{"formula": "AgMn2InSe4", "sg": "Fdd2, orthorhombic", "xc": "ML-r²SCAN+rVV10", "estimated least direct gap [eV]": 1.28}
{"formula": "CdFe2Se3", "sg": "Pnma, orthorhombic", "xc": "ML-HSE06 hybrid DFT", "estimated least direct gap [eV]": 2.23}
{"formula": "Cr7S22", "sg": "P1, triclinic", "xc": "ML-HSE06 hybrid DFT", "estimated least direct gap [eV]": 1.73}
{"formula": "SrSe3S4", "sg": "P-1, triclinic", "xc": "ML-HSE06 hybrid DFT", "estimated least direct gap [eV]": 1.83}